At the ML-r2SCAN level, Al9Ga6Sn10Bi5 in P2/m shows an rms electron group velocity at EF of 8.1 ×10⁵ m/s.
According to ML-r2SCAN shifted to the HSE06 gap, Na4Ge3B6O17 in Cc has a refractive index at 589 nm of 1.59.
According to ML-r2SCAN, Hf2Ta2Te3Pd2 in Fd-3m has a TD derived from the average phonon frequency of 243 K.
According to ML-r2SCAN+rVV10, Li5Se2I in I4/mcm has an in-plane (ab) electron effective mass of 0.42 m0.
According to ML-r2SCAN+U, Gd3CdO in I4/mmm has a TD derived from the average phonon frequency of 273 K.
At the ML-r2SCAN level, Zr2Ni2Ge in P4/mbm shows a θD of 368 K.
At the ML-r2SCAN level, Zr7B2N6 in P-3m1 shows a cohesive energy per atom of 7.13 eV per atom.
According to ML-r2SCAN, Fe7Co2Ru in Fm-3 has a longitudinal wave velocity of 6.08 km/s.